These calculated values have been blurred a little, so none is exact

Q: What does approximate r²SCAN give for Ge migration by the vacancy mechanism in W [Im-3m] (bcc, on W's site, paired with a vacancy of W)?
A: The ΔEm for 3D migration is 2.32 eV.

Q: What does approximate r²SCAN give for migration of the hydrogen interstitial in orthorhombic YF3 (1+ charge state)?
A: The migration energy for two-dimensional diffusion in the (0 1 0) plane is 1.12 eV.

Task: estimate the approximate r²SCAN result for the germanium–vacancy pair moving on the cobalt sublattice in hcp Co.
Answer: ΔEm for 3D migration 0.6 eV

Q: What does approximate r²SCAN give for the silicon–vacancy pair moving on the carbon sublattice in diamond-cubic C (2- charge state)?
A: The ΔEm for 3D migration is 7.68 eV.

Q: What does approximate r²SCAN give for migration of the carbon interstitial in ordered zinc-blende InGaAs2 (neutral charge state, unpaired electrons: 2) (remark: The search reached its limit of time before it had tried every likely hop, so a lower path is likelier than usual; In r2SCAN, with 0 unpaired electrons, a form that isn't compact lies up to 0.2 eV below the one that the barrier counts from; In r2SCAN, at the highest saddle, a mostly filled level lies 0.22 eV above the host's conduction edge, so with that method's gap the defect may not hold this charge there; In HSE06 the form with 0 unpaired electrons is 0.08 eV lower, and its own barrier is 0.68 eV)?
A: The migration energy for two-dimensional diffusion in the (0 0 1) plane is 0.25 eV.

Task: estimate the approximate r²SCAN result for migration of the argon interstitial in rutile TiO2 (neutral charge state) (remark: In r2SCAN a form with the displaced host atom further from the guest, or the host further rearranged, lies up to 0.3 eV below the lowest compact form).
Answer: migration barrier height along [0 0 1] 1.08 eV

Q: What does approximate r²SCAN give for S migration by the vacancy mechanism in GeO2 [P3121] (α-quartz, on O's site, paired with a vacancy of O, charge +2)?
A: The migration barrier height along [0 0 1] is 2.81 eV.

Task: estimate the approximate HSE06 result for migration of the sulfur interstitial in zircon-type ZrSiO4 (2+ charge state).
Answer: migration barrier height along [0 0 1] 1.37 eV

Task: estimate the approximate HSE06 result for Sb migration by the interstitial mechanism in SiGe [F-43m] (ordered zinc-blende, charge -1).
Answer: migration energy for two-dimensional diffusion in the (1 -1 -1) plane 0.83 eV

Task: estimate the approximate HSE06 result for migration of the bromine interstitial in fluorite-type CaF2 (1+ charge state).
Answer: ΔEm for 3D migration 1.71 eV

Task: estimate the approximate r²SCAN result for Br migration by the interstitial mechanism in HfSiO4 [I41/amd] (zircon-type, charge -1) (remark: In r2SCAN a form with the displaced host atom further from the guest, or the host further rearranged, lies up to 1.1 eV below the lowest compact form).
Answer: migration barrier height along [0 0 1] 0.65 eV

Q: What does approximate r²SCAN give for migration of the titanium interstitial in zinc-blende CdTe (2+ charge state, unpaired electrons: 2)?
A: The ΔEm for 3D migration is 0.74 eV.

Task: estimate the approximate HSE06 result for Hf migration by the vacancy mechanism in AlAs [F-43m] (zinc-blende, on Al's site, paired with a vacancy of Al, charge -2).
Answer: ΔEm for 3D migration 2.43 eV

Task: estimate the approximate r²SCAN result for migration of the silver interstitial in tetragonal SrTiO3 (1+ charge state).
Answer: ΔEm for 3D migration 1.66 eV

Q: What does approximate HSE06 give for migration of the phosphorus interstitial in zinc-blende ZnS (1- charge state)?
A: The ΔEm for 3D migration is 0.39 eV.

Task: estimate the approximate r²SCAN result for Pd migration by the interstitial mechanism in YOF [R-3m] (rhombohedral, charge +2) (remark: In r2SCAN the search met a form with two or more host atoms on other elements' sites, 2.6 eV under the path's top; The r2SCAN search in 96 sites also met a path whose top is at only about 2.2 eV).
Answer: migration energy for two-dimensional diffusion in the (0 0 1) plane 2.73 eV

Task: estimate the approximate r²SCAN result for F migration by the interstitial mechanism in HfO2 [P21/c] (monoclinic, charge -1).
Answer: migration energy for two-dimensional diffusion in the (1 0 0) plane 1.9 eV

Q: What does approximate r²SCAN give for the silicon–vacancy pair moving on the boron sublattice in zinc-blende BN (2- charge state)?
A: The ΔEm for 3D migration is 3.99 eV.

Task: estimate the approximate r²SCAN result for Fe migration by the interstitial mechanism in WS2 [P63/mmc] (bulk 2H, charge +1, unpaired electrons: 3).
Answer: migration energy for two-dimensional diffusion in the (0 0 1) plane 0.06 eV

Task: estimate the approximate r²SCAN result for migration of the beryllium interstitial in zinc-blende GaSb (2+ charge state) (remark: r2SCAN's barrier changed by +0.40 eV from the smaller supercell to the larger, so it may not be converged in the cell's size).
Answer: ΔEm for 3D migration 0.4 eV

Q: What does approximate r²SCAN give for migration of the germanium interstitial in rhombohedral LaAlO3 (neutral charge state) (remark: r2SCAN's barrier changed by -0.39 eV from the smaller supercell to the larger, so it may not be converged in the cell's size)?
A: The ΔEm for 3D migration is 2.09 eV.

Task: estimate the approximate HSE06 result for the chlorine–vacancy pair moving on the oxygen sublattice in garnet Y3Al5O12 (1+ charge state) (remark: At the highest saddle the closed shell isn't the lowest electronic state).
Answer: ΔEm for 3D migration 3.86 eV